Li2Al2Bi6Te5Se20 in P-1, #2 by ML-r2SCAN+rVV10 => bulk modulus B 26.0 GPa
Sc6Se5 in P-3m1, #164 by ML-r2SCAN+rVV10 => Drude plasma energy ħΩ_p 2.36 eV
LaZn5/InAs(001) interface by ML-r²SCAN => interfacial energy -0.08 J/m²
Hg3MoO6 in C2/m, #12 by ML-r²SCAN => bulk modulus B 55 GPa
La2CuRh4Sn3 in P-4m2, #115 by ML-r²SCAN => predicted band gap 0.00 eV
film of GaN(110) [F-43m] on BaTiO3(110) [P4mm] by ML-r2SCAN+rVV10 with HSE06 band edges => ΔEv (GaN relative to BaTiO3) 1.77 eV
K4NaLiP18 in P1, (001) surface, from the bulk band edges by ML-HSE => ionization potential (IP) 4.67 eV
P impurity in HCP Co at T = 600 K by ML-r²SCAN => grain boundary segregation free energy -0.79 eV
InAs0.9375Sb0.0625/AlAs0.375Sb0.625 on InP(110) by ML-HSE06 + SOC (remark: this method failed a lab check) => ΔEc (AlAs0.375Sb0.625 relative to InAs0.9375Sb0.0625) 0.90 eV
film of CdSnP2(101) [I-42d] on TlI(010) [Cmcm] by ML-r2SCAN+rVV10 with HSE06 band edges => ΔEv (CdSnP2 relative to TlI) 0.53 eV
amorphous Al54Co29La17 oxide by ML-r2SCAN+rVV10 (remark: a learned potential made the glass) => density 4.45 g/cc
ordered YTi2Ge0.5Sn1.5 in P-4m2, #115 by ML-r²SCAN => Drude plasma energy ħΩ_p 1.86 eV